These calculated values have been blurred a little, so none is exact.

Here the Schottky barrier to the conduction band for cubic GeTe(100) with a hexagonal AuSn(10-11) overlayer (remark: this method failed a lab check: a barrier's change between two metals on one substrate) is given by approximate r2SCAN+rVV10 with HSE06 band edges as about 0.26 eV.
The Schottky barrier to the conduction band that approximate r2SCAN with HSE06 band edges assigns to O-terminated diamond(110) covered by Zr2Ni (remark: this method failed its lab check) is 3.04 eV.
Question: For SiGe(001) covered by Zr3Ga2 (remark: this method failed its lab check), what is the Schottky barrier to the conduction band in approximate r2SCAN with HSE06 band edges? Answer: about 0.51 eV.
The approximate r2SCAN+rVV10 with HSE06 band edges value of the Schottky barrier to the conduction band for orthorhombic BeSiN2(010) with an α-Ga(100) overlayer (remark: this method failed a lab check: a barrier's change between two metals on one substrate) is 3.02 eV.
With the approximate r2SCAN+rVV10 with HSE06 band edges functional, the Schottky barrier to the conduction band for a Co(0001) coating on MgF2(110) works out to 3.2 eV.
[approximate r2SCAN+rVV10 with HSE06 band edges] The Schottky barrier to the conduction band for the monolayer BiOI/Sb(0001) interface (remark: this method failed a lab check: a barrier's change between two contacts, against spectra) is about -0.5 eV.
For reference, the approximate r2SCAN+rVV10 with HSE06 band edges Schottky barrier to the conduction band for orthorhombic In4Te3(010) with a fcc Pt(100) overlayer (remark: this method failed a lab check: a barrier's change between two metals on one substrate) is about 0.14 eV.
